Machine-learning estimates, not calculations

Compound, Functional, Remark, Work of separation W_sep [J/m²]
Ru(0001) deposited on YB2(10−11), ML-estimated r²SCAN+rVV10, "this method has passed no lab check, and failed one on pairs that react", 3.93
I41/amd Sn(100) on I4/mmm TiH2(112), ML-estimated r²SCAN+rVV10, -, 1.44